{"formula": "Al₀.₃₇₅Ga₀.₆₂₅As₀.₇₅P₀.₂₅/InP heterostructure on InP(001)", "xc": "ML-HSE06 + SOC", "remark": "this method failed a lab check", "VBO (Al₀.₃₇₅Ga₀.₆₂₅As₀.₇₅P₀.₂₅ relative to InP) [eV]": 0.38}
{"formula": "Ca3AsBr3", "sg": "Pm-3m, No. 221", "case": "Br antisite on the As site, under the most favorable growth conditions for the defect", "xc": "ML-r2SCAN+rVV10 with HSE06 band edges", "remark": "further charges may be stable", "formation energy with the Fermi level at midgap [eV]": -0.20}
{"formula": "NaNbO3/KTaO3 on Ca0.5Pb0.5Zr0.5Hf0.5O3(001)", "xc": "an ML model of a dielectric-dependent hybrid + SOC", "remark": "this method failed a lab check", "VBO (NaNbO₃ relative to KTaO₃) [eV]": 0.22}
{"formula": "ScRh₅Zn₄", "sg": "#123", "xc": "ML-HSE06", "predicted band gap [eV]": 0.00}
{"formula": "glassy (HfO₂)₀.₆₃(TiO₂)₀.₂₄(SiO₂)₀.₁₃", "xc": "ML-r2SCAN+rVV10", "remark": "a learned potential made the glass", "density [g cm⁻³]": 7.28}
{"formula": "Ru(Mg) alloy at 650 K", "xc": "ML-r2SCAN", "free energy change per solute atom on segregation from the bulk to grain boundaries [eV]": -0.57}
{"formula": "ScSn", "sg": "#55", "xc": "ML-r2SCAN", "plasma frequency ωp [eV]": 3.06}
{"formula": "Ti5Rh6Al", "sg": "Immm", "xc": "ML-r2SCAN", "rigidity modulus [GPa]": 74}